ML estimates for known or invented materials (not calculations):

ML-r2SCAN gives trigonal SrPdTeO6 (space group P-31c) a phonon band center of 381 cm⁻¹.
ML-r2SCAN+U gives ZrMn2Nb2O10 (space group P-1) (at 300 K) a coherence contribution to lattice thermal conductivity in percent of 11.8.
ML-r2SCAN+rVV10 gives monoclinic RbLiSrCl4 (rubidium lithium strontium chloride) (space group C2) an estimated direct gap E_g^dir of 5.75 eV.
ML-r2SCAN predicts that tetragonal Cs2MnHfS4 (cesium manganese hafnium sulfide) (space group I-42m) has a paramagnetic Curie temperature θ_p of -57 K.